Rough figures, taken from calculations and perturbed at random

approximate HSE predicts that Si on Hf's site next to Sr on Hf's site in HfO2 (space group Pca21) (remark: the host may rearrange around Si_Hf–Sr_Hf(0)) has a (0/2-) CTL above the VBM of 1.38 eV. approximate HSE predicts that the carbon-carbon pair (C_O–C_O) in β-gallium oxide has a (-/2-) CTL above the VBM of 3.66 eV. approximate HSE gives the vacancy-tin pair (V_In–Sn_In) in IGZO (space group P2/m) (ordered alloy) (remark: the host may rearrange around Sn_In–v_In(+1)) a (+/-) CTL above the VBM of 0.99 eV. approximate HSE predicts that the titanium-silicon pair (Ti_Hf–Si_Hf) in hafnium silicate (space group I41/amd) (remark: Si_Hf–Ti_Hf(-4) may not be converged) has a (3-/4-) CTL above the VBM of 6.76 eV. approximate HSE predicts that the vacancy-fluorine pair (V_O–F_O) in monoclinic zirconia has an acceptor ionization energy (0/-) of 5.44 eV. approximate HSE predicts that C on N's site next to Li on Al's site in wurtzite AlN (space group P63mc) (remark: C_N–Li_Al can rearrange into a lower defect) has a (2-/3-) CTL above the VBM of 4.4 eV. approximate HSE predicts that the vacancy-silicon pair (V_Ga–Si_Ga) in zincblende gallium phosphide (remark: Si_Ga–v_Ga can rearrange into a lower defect) has a (+/0) CTL above the VBM of -0.02 eV. approximate HSE gives the titanium-phosphorus pair (Ti_Si–P_Si) in β-silicon nitride (space group P63/m) (remark: some electrons of P_Si–Ti_Si(-3) may be the host's own; some electrons of P_Si–Ti_Si(-4) may be the host's own; P_Si–Ti_Si(-4) may not be converged) a (3-/4-) CTL above the VBM of 5.72 eV. approximate HSE gives the oxygen-tantalum pair (O_i–Ta_Hf) in HZO (space group Pc) (ordered alloy) (remark: the host may rearrange around Ta_Hf–O_i(+3)) a (3+/+) CTL above the VBM of 0.51 eV. approximate HSE gives the silicon-silicon pair (Si_B–Si_B) in h-boron nitride a (+/0) CTL above the VBM of 2.78 eV. approximate HSE gives N on O's site next to Na on Zn's site in wurtzite ZnO (space group P63mc) (remark: at or just beyond a band edge in HSE06) a (-/2-) CTL above the VBM of 2.91 eV. approximate HSE gives Sc on Ga's site next to a vacancy of N in wurtzite GaN (space group P63mc) a (+/0) CTL above the VBM of 2.44 eV. approximate HSE gives N on O's site in anatase TiO2 (space group I41/amd) a (5+/-) CTL above the VBM of 2.2 eV. approximate HSE predicts that the magnesium-aluminum pair (Mg_In–Al_In) in bixbyite indium oxide (remark: the host may rearrange around Al_In–Mg_In(+1)) has a (+/0) CTL above the VBM of 0.4 eV.